| formula | space group | theory | least unscreened plasma energy over polarisations [eV] |
|---|---|---|---|
| TiGa2Sn2 | Fmmm | ML-DFT-r2SCAN | 3.84 |